Estimates from a network trained on simulations (not first-principles results)

According to ML-DFT (r2SCAN), CaNiIn₅ [P4/mmm, no. 123] has an ε2^inter(1.25 eV) of 41. At the ML-DFT (r2SCAN) level, Ba₄Y₂Si₉Ru₂Pt₃Au₆ [P-4m2, no. 115] shows an ε2^inter(1.25 eV) of 22. According to ML-DFT (r2SCAN), Hf₆Ti₂N [Fm-3m, no. 225] has an ε2^inter(1.25 eV) of 34. According to ML-DFT (r2SCAN), Mo₂Ag₅Pt₅ [C2/m, no. 12] has an ε2^inter(1.25 eV) of 46. According to ML-DFT (r2SCAN), KAg₄O₈ [I4/m, no. 87] has an ε2^inter(1.25 eV) of 5.1. At the ML-DFT (r2SCAN) level, TaZr₂N₄ [Immm, no. 71] shows an ε2^inter(1.25 eV) of 3.2. According to ML-DFT (r2SCAN), La₄Sb₁₂P [I4mm, no. 107] has an ε2^inter(1.25 eV) of 32. According to ML-DFT (r2SCAN), CeCuP [P31m, no. 157] has an ε2^inter(1.25 eV) of 15.